Rough figures, taken from calculations and perturbed at random

{"formula": "4H-carborundum", "sg": "P6₃mc, no. 186", "case": "Si vacancy next to a H interstitial", "xc": "approximate HSE06 hybrid DFT", "remark": "v_Si–H_i can rearrange into a lower defect", "transition level above valence band (-2/-3) [eV]": 2.57}
{"formula": "wurtzite GaN", "sg": "P63mc", "case": "Be on Ga's site next to Cd on Ga's site", "xc": "approximate HSE06 hybrid DFT", "binding energy (positive if they attract) (Be_Ga(-1) + Cd_Ga(0) → Be_Ga–Cd_Ga(-1)) [eV]": 0.34}
{"formula": "monoclinic hafnium dioxide", "sg": "P2₁/c, no. 14", "case": "Mg dopant on a Hf site next to a Mg dopant on a Hf site", "xc": "approximate HSE06 hybrid DFT", "remark": "the host may rearrange around Mg_Hf–Mg_Hf(0)", "binding energy (positive if they attract) (Mg_Hf(0) + Mg_Hf(0) → Mg_Hf–Mg_Hf(0)) [eV]": 0.87}
{"formula": "α-aluminium oxide", "case": "Ga dopant on an Al site next to a La dopant on an Al site", "xc": "approximate HSE06 hybrid DFT", "transition level above valence band (+1/0) [eV]": 1.04}
{"formula": "monoclinic zirconium oxide", "sg": "P2₁/c, no. 14", "case": "Ti dopant on a Zr site next to an O vacancy", "xc": "approximate HSE06 hybrid DFT", "binding energy (positive if they attract) (Ti_Zr(-1) + v_O(0) → Ti_Zr–v_O(-1)) [eV]": 0.13}
{"formula": "diamond cubic elemental silicon", "case": "B on a lattice site next to Pt on a lattice site", "xc": "approximate HSE06 hybrid DFT", "binding energy (positive if they attract) (B_Si(-1) + Pt_Si(0) → B_Si–Pt_Si(-1)) [eV]": -0.23}